{"formula": "tetragonal Mg2BeGeTe4", "sg": "I-4, No. 82", "xc": "ML-r2SCAN+rVV10 shifted to the HSE06 gap", "real refractive index (589 nm)": 3.20}
{"formula": "tetragonal CH10BN3", "sg": "I41/amd, No. 141", "xc": "ML-r2SCAN+rVV10 shifted to the HSE06 gap", "real refractive index (589 nm)": 1.59}
{"formula": "CsNaCdH4", "sg": "Cmcm", "xc": "ML-r2SCAN shifted to the HSE06 gap", "real refractive index (589 nm)": 1.82}
{"formula": "monoclinic Rb3InRh2O6", "sg": "C2/m, No. 12", "xc": "ML-r2SCAN shifted to the HSE06 gap", "real refractive index (589 nm)": 2.22}
{"formula": "Dy3Si2O6Cl5", "sg": "C2/m", "xc": "ML-r2SCAN shifted to the HSE06 gap", "real refractive index (589 nm)": 1.76}
{"formula": "Fr3CsGa4H32N16", "sg": "Fdd2", "xc": "ML-r2SCAN+rVV10 shifted to the HSE06 gap", "real refractive index (589 nm)": 1.71}
{"formula": "rhombohedral SrFe2O(GaO3)2", "sg": "R32, No. 155", "xc": "ML-r2SCAN+U shifted to the HSE06 gap", "real refractive index (589 nm)": 1.78}
{"formula": "SrZn2BeO4", "sg": "I-42m", "xc": "ML-r2SCAN shifted to the HSE06 gap", "real refractive index (589 nm)": 1.91}
{"formula": "trigonal RaYTaO6", "sg": "P-31c, No. 163", "xc": "ML-r2SCAN shifted to the HSE06 gap + SOC", "real refractive index (589 nm)": 1.93}
{"formula": "NaFePo2", "sg": "I4/mcm", "xc": "ML-r2SCAN shifted to the HSE06 gap + SOC", "real refractive index (589 nm)": 3.36}
{"formula": "monoclinic Zr2TlGa2AgSe8", "sg": "C2/m, No. 12", "xc": "ML-r2SCAN+rVV10 shifted to the HSE06 gap", "real refractive index (589 nm)": 3.49}
{"formula": "monoclinic Ca2FeWO6", "sg": "P21/c, No. 14", "xc": "ML-r2SCAN+U shifted to the HSE06 gap", "real refractive index (589 nm)": 2.35}
{"formula": "orthorhombic Rb3AgPb4", "sg": "Pmmn, No. 59", "xc": "ML-r2SCAN shifted to the HSE06 gap", "real refractive index (589 nm)": 3.63}
{"formula": "tetragonal CuLiSbO6", "sg": "P42nm, No. 102", "xc": "ML-r2SCAN+U shifted to the HSE06 gap", "real refractive index (589 nm)": 3.41}
{"formula": "monoclinic MgGe2Te6", "sg": "C2/c, No. 15", "xc": "ML-r2SCAN shifted to the HSE06 gap", "real refractive index (589 nm)": 3.98}
{"formula": "orthorhombic AlV3HO3F6", "sg": "Fmm2, No. 42", "xc": "ML-r2SCAN+U shifted to the HSE06 gap", "real refractive index (589 nm)": 1.80}
{"formula": "Ca6MgW4O18", "sg": "P1", "xc": "ML-r2SCAN+U shifted to the HSE06 gap", "real refractive index (589 nm)": 2.24}
{"formula": "rhombohedral Mg2Sc2O5", "sg": "R-3m, No. 166", "xc": "ML-r2SCAN shifted to the HSE06 gap", "real refractive index (589 nm)": 1.86}
{"formula": "La3TiO6", "sg": "P21/m", "xc": "ML-r2SCAN+U shifted to the HSE06 gap", "real refractive index (589 nm)": 2.15}
{"formula": "Rb2CaI3Cl", "sg": "Immm", "xc": "ML-r2SCAN shifted to the HSE06 gap + SOC", "real refractive index (589 nm)": 1.79}
{"formula": "tetragonal Mn(VO)4(PO4)4", "sg": "P42/mnm, No. 136", "xc": "ML-r2SCAN+U shifted to the HSE06 gap", "real refractive index (589 nm)": 2.18}
{"formula": "monoclinic RbBa2Cl6", "sg": "C2, No. 5", "xc": "ML-r2SCAN+U+rVV10 shifted to the HSE06 gap", "real refractive index (589 nm)": 1.79}
{"formula": "orthorhombic Cs10Lu5Ag5Br18F12", "sg": "Pna21, No. 33", "xc": "ML-r2SCAN+rVV10 shifted to the HSE06 gap", "real refractive index (589 nm)": 1.77}
{"formula": "KCrTe2", "sg": "R3m", "xc": "ML-r2SCAN+rVV10 shifted to the HSE06 gap", "real refractive index (589 nm)": 3.48}